Neural-network predictions for known or invented materials.

ML-r2SCAN+U run on BaCa3F18Ni2Zn3 in No. 14 finished: G = 34.1 GPa
ML-HSE06 + spin-orbit coupling run on Hg0.5625Zn0.4375S0.5Se0.5/Hg0.5Zn0.5S on GaAs(001) (remark: this method failed a lab check) finished: CBM of Hg0.5Zn0.5S relative to Hg0.5625Zn0.4375S0.5Se0.5 = 0.21 eV
ML-r2SCAN+rVV10 with HSE06 band edges run on HgNa2S2 in No. 61, Li atom occupying a Hg lattice site (remark: further charges may be stable) finished: acceptor level (0/−1) above Ev = 1.19 eV
ML-r2SCAN with HSE06 band edges run on CdCu2S3Se5SnTe2 in No. 15, vacancy on the Sn sublattice, at the chemical potential limit most favorable to the defect (remark: further charges may be stable) finished: energy of defect formation with the Fermi level at the gap centre = 1.57 eV